Values estimated by a neural network for materials that may not exist (not simulated directly)

We ran ML-DFT-r2SCAN on the Co-In-Sn compound Co₂InSn₄ (space group R3̄m) and found that its plasma frequency is 4.23 eV.
When the Ti-Ni-Pd compound TiNi₃Pd₄ (space group I4/mmm) is calculated with ML-DFT-r2SCAN, the plasma frequency is 3.36 eV.
We ran ML-DFT-r2SCAN on Eu₅Ta₂P₃N₅ (space group Pnma) and found that its plasma frequency is 0.57 eV.
When the Hf-Zn-Co compound Hf₂ZnCo (space group P6₃/mmc) is calculated with ML-DFT-r2SCAN, the plasma frequency is 2.98 eV.
When the Hf-Ru-Ir compound Hf₄RuIr₃ (space group Pm) is calculated with ML-DFT-r2SCAN, the plasma frequency is 3.37 eV.
When the Rh-Pt-Sn compound Rh₁₅Pt₈Sn₅ (space group Fm3̄m) is calculated with ML-DFT-r2SCAN, the plasma frequency is 3.04 eV.
We ran ML-DFT-r2SCAN on the Mn-Zn compound Mn₃Zn (space group Pmmn) and found that its plasma frequency is 3.14 eV.
We ran ML-DFT-r2SCAN on the Mg-Ga-Al compound MgGa₂Al (space group P4mm) and found that its plasma frequency is 9.56 eV.
We ran ML-DFT-r2SCAN on the titanium copper antimonide Ti₅CuSb₃ (space group P6₃/mcm) and found that its plasma frequency is 2.42 eV.
We ran ML-DFT-r2SCAN on the Nb-V-Mo compound Nb₆VMo₅ (space group Immm) and found that its plasma frequency is 5.21 eV.
When Sr5LiZn6 (space group P4222) is calculated with ML-DFT-r2SCAN, the plasma frequency is 3.81 eV.
When the Hf-Ti-Zn compound Hf₂TiZn₃ (space group P4/mmm) is calculated with ML-DFT-r2SCAN, the plasma frequency is 2.12 eV.
We ran ML-DFT-r2SCAN on the calcium copper arsenide CaCu₈As₄ (space group I4/m) and found that its plasma frequency is 3.44 eV.
When the Ag-Au-In compound Ag₅Au₆In (space group Immm) is calculated with ML-DFT-r2SCAN, the plasma frequency is 7.77 eV.
We ran ML-DFT-r2SCAN on the bismuth manganese gallium sulfide BiMn₂GaS₆ (space group P2₁/m) and found that its plasma frequency is 1.11 eV.
We ran ML-DFT-r2SCAN on the Ba-Pt-Zn-Ti compound Ba₂PtZnTi₆ (space group R3̄m) and found that its plasma frequency is 1.59 eV.